Surrogate-model predictions

At the surrogate HSE level, tin hopping between interstitial positions in ordered zinc-blende In₀.₅Ga₀.₅As (+1 charge state) shows a migration barrier of 0.82 eV.
At the surrogate HSE level, palladium hopping between interstitial positions in zinc-blende ZnS (+2 charge state) shows a migration barrier of 0.8 eV.
At the estimated HSE level, a pair made of zinc replacing boron and calcium replacing boron in cubic BAs (remark: shallow levels aren't counted) shows a transition level above valence band (-1/-2) of 1.09 eV.
According to ML-predicted HSE, V(Si)-V(N) in beta-silicon nitride (P6₃/m, no. 176) has a binding energy (positive if they attract) (v_N(+1) + v_Si(0) + h⁺ → v_N–v_Si(+2)) of 3.88 eV.
At the ML-predicted HSE level, Hᵢ-P(Zr) in monoclinic zirconia (P2₁/c, no. 14) shows a binding energy (positive if they attract) (P_Zr(-3) + H_i(-1) → P_Zr–H_i(-4)) of 0.71 eV.
According to ML-predicted HSE, Li on Ga's site next to interstitial C in wurtzite GaN (P63mc) has a binding energy (positive if they attract) (between neutral defects) of 4.93 eV.
At the estimated HSE level, Mo(B)-B(N) in cubic boron nitride (remark: shallow levels aren't counted) shows a transition level above valence band (+3/+2) of 0.12 eV.
At the ML-estimated HSE level, F on O's site next to Ge on Sc's site in cubic Sc2O3 (Ia-3) shows a binding energy (positive if they attract) (Fermi level at mid-gap) of -0.06 eV.
At the ML-HSE level, Oᵢ-Sc(Si) in quartz (silica) (P3₂21, no. 154) (remark: shallow levels aren't counted) shows a transition level above valence band (-2/-3) of 5.1 eV.
According to estimated HSE, K on Ce's site next to interstitial Ni in ceria (CeO2) (Fm-3m) (remark: shallow levels aren't counted) has a transition level above valence band (-2/-3) of 2.93 eV.
According to estimated HSE, Oᵢ-C(O) in alpha-alumina (R3̄c, no. 167) has a binding energy (positive if they attract) (between neutral defects) of 3.3 eV.
According to ML-predicted HSE, Cu(Zn)-As(O) in wurtzite zinc oxide (P6₃mc, no. 186) has a binding energy (positive if they attract) (As_O(+3) + Cu_Zn(0) → As_O–Cu_Zn(+3)) of 1.32 eV.